Estimated by a model fitted to DFT

{"formula": "TiAl(001) (P4/mmm)/NiMnSb(110) (F-43m) interface", "xc": "ML-estimated r2SCAN+rVV10", "interface separation energy [J/m2]": 3.7}